Calculated results with some random noise added

Calculations on Si on Ge's site next to interstitial H in diamond-cubic Ge in Fd-3m with approximate HSE06 yield an E_CBM - E(+1/-1) of 0.1 eV.
With approximate HSE06, we obtain for a Nb atom occupying a Hf lattice site adjacent to a C atom occupying an O lattice site in monoclinic HfO2 an E_CBM - E(+2/-1) of 2.79 eV.
With approximate HSE06, we obtain for S on O's site next to interstitial Cu in α-quartz SiO2 in P3221 (remark: S_O–Cu_i(+2) is lower with its parts further apart) an E_CBM - E(+2/+1) of 6.26 eV.
With approximate HSE06, we obtain for an O vacancy defect adjacent to a W atom occupying a Hf lattice site in HfO4Zr in Pc (ordered alloy structure) a donor ionization energy (+1/0) of 2.21 eV.
Calculations on a La atom occupying a Sr lattice site adjacent to an Al atom occupying a Ti lattice site in antiferrodistortive O3SrTi with approximate HSE06 (remark: sensitive to the host's soft mode; the perfect host can distort, which the reference lacks) yield an E_CBM - E(+2/0) of 2.89 eV.